Estimates, from a fitted model

# ML-estimated band gap energy [eV]; ML-estimated Debye temperature [K]; ML-estimated Young's modulus [GPa]; ML-estimated formation enthalpy per atom [eV/at.]
AgNd2TaO6: 3.35, 328, 136, -3.04
K3TaO4: 4.66, 262, 43.6, -2.51
Rb₀.₉₆K₀.₀₄Cl: 8.23, 169, 19.5, -2.25
V₂Tl₄S₁₁: 1.52, 165, 27.2, -0.49
Tb₀.₆Y₀.₄MnO₃: 1.28, 474, 190, -3.01
NiCo0.9Mn0.1O2: 3.02, 523, 195, -1.33
Ba6Lu2SnTe11: 1.01, 161, 42.8, -1.62
Rb₂Ba₃S₄: 3.59, 199, 40.0, -2.00